Estimated by a model fitted to DFT

At the surrogate r²SCAN+rVV10 level, Cmcm SrSn(001) on Fm-3m ScS(100) shows a work of separation (WoS) of 0.7 J/m².